Estimates for ideal, clean interfaces

We ran ML-r²SCAN+rVV10 on a tetragonal Rb<sub>2</sub>CaH<sub>4</sub> (001)/orthorhombic Ag<sub>2</sub>BaSnS<sub>4</sub> (001) stack and found that its interfacial work of separation is 0.31 J/m2.